Compound, Symmetry, Case, Theory, Remark, Result
SrMoMn, Imma, -, ML-r2SCAN, -, maximum integrated spin magnetization within an atomic sphere 3.62 μ_B
arsenic pentoxide (110)/Cu2CdSiSe4 (110), -, -, ML-r2SCAN+rVV10, -, potential step due to the interface dipole 1.20 eV
Sr4PaGa5Si2B2O21, P1, -, ML-r2SCAN shifted to the HSE06 gap, -, predicted excess of the optical onset over the energy gap 0.148 eV
Y2ZrTa4C4, P1, -, ML-r2SCAN, -, magnetization M 0.000 μB/atom
ThSr3, Pm-3m, -, ML-r2SCAN, -, vibrational free energy at 100 K 1.7 meV per atom
Fe5PtMg2, I4/mmm, -, ML-OFR2, -, largest atomic magnetic moment 2.70 μ_B
AlAs0.9375Sb0.0625/AlP on GaAs(001), -, -, ML-HSE06 with spin–orbit coupling, -, predicted bandgap of the second layer 1.89 eV
SnGa14Ag, Amm2, -, ML-r2SCAN, -, mean interband ε″ (800–2500 nm) 101.9
Li2Sr2Se3, I2_13, neutral selenium vacancy (V_Se), ML-r2SCAN+rVV10, -, total magnetic moment change ΔM upon vacancy formation 0.003 μ_B
Na2AlPu3O12, R-3m, -, ML-r2SCAN, -, spacing of the two lowest conduction bands in the spin channel of the CBM 0.04 eV
Pd8IrSi2, C2/m, -, ML-r2SCAN, -, minimum unscreened plasma frequency 3.13 eV
"Si3Ge (110) [diamond structure (100)]/SiGe (110), coincidence cell 2", -, -, ML-r2SCAN+rVV10, -, smallest cross-interface atomic separation 2.35 Å
UGe7V8O32, Fmm2, -, ML-r2SCAN+U shifted to the HSE06 gap, -, absorption coefficient at 589 nm from direct transitions 0.0 per μm
BaTe4O9, P2/c, -, ML-r2SCAN+U, -, second-order elastic constant C13 23 GPa
Rb4Li3GeClO9, I-4m2, -, ML-r2SCAN, -, effective e_33 along the optimum direction 0.17 C/m2
CaNd2TiO6, C2/c, -, ML-r2SCAN with spin–orbit coupling, -, spin splitting of the valence band 0.00 meV
PrCoSb2, P4/nmm, -, ML-r2SCAN, -, longitudinal wave velocity 4.06 km s⁻¹
CuC10As4H4S4Cl2, P-1, -, ML-HSE06, -, reflectivity below the band gap 0.135
La4Sb2Ru3I6Cl8, P1, -, ML-r2SCAN+rVV10, -, second-order elastic constant C44 13.7 GPa
Hf21.4Y17.7Si2.1O29.4N29.4 glass, -, -, ML-r2SCAN with HSE06's shift, a learned potential made the glass; this method failed a lab check, index of refraction at 633 nm 2.359
In3Mn2Ga6, Pnma, -, ML-r2SCAN, -, maximum plasma frequency 3.34 eV
YVMoO6, P-31c, -, ML-r2SCAN+U, -, spacing of the two lowest conduction bands in the spin channel of the CBM 0.04 eV
ScAg2Pd8, C2/m, -, ML-r2SCAN, -, density of states at the Fermi level 0.576 per eV per atom
Na3MoN3, Cc, -, ML-r2SCAN, -, hole DOS effective mass 6.6 m₀